Crystal; Space group; Theory; Result
PdRhBa6; C2/m; ML-r²SCAN+rVV10; elastic constant (C13) 7 GPa
La2Sn7Te10Se; P4/mmm; ML-r²SCAN+rVV10; reflectance (633 nm) 59.9 %